Li6Pr3Y4Si3N13 (C2), (110) surface, from the bulk band edges
functional: ML-r2SCAN
remark: 4f levels left out
valence band maximum below the vacuum level: 3.26 eV

non-crystalline GeAsTeS (atomic ratio Ge:As:Te:S = 39:27:6:28)
functional: ML-r2SCAN+rVV10
remark: a learned potential made the glass
energy of formation: -0.04 eV per atom

Pm-3m SmRh(100) on I-42d MgSiAs2(101)
functional: ML-r2SCAN+rVV10 with HSE06 band edges
remark: this method failed a lab check; 4f levels left out
n-type SBH: 0.70 eV

Ge15TcTe8Se8 (P1), Cr on Ge's site
functional: ML-r2SCAN+rVV10 with HSE06 band edges
remark: further charges may be stable
trap level Et − Ev (0/+): 0.12 eV

Nb24Si40Sb7Se (001) (Pm, monoclinic)
functional: ML-r2SCAN+rVV10
specific surface energy: 0.90 J m⁻²

TlNaTiO3 (P-3m1)
functional: ML-HSE06
static dielectric constant ε0: 20.5

Bi2MgGeO6 (P2_1/c, monoclinic)
functional: ML-DD-r2SCANH with spin-orbit coupling
estimated Eg: 3.94 eV

c-BN (110)/ZrRu2 interface
functional: ML-r2SCAN
interface energy per unit area: 3.29 J m⁻²